Approximate values from a learned model for known or invented materials (not first-principles results):

Calculations on monoclinic ZnV2O6(001)/cubic GaSb(110) with ML-r2SCAN+rVV10 (remark: this method failed a lab check) yield a work per unit area to separate the interface into two free surfaces of 0.4 J m-2.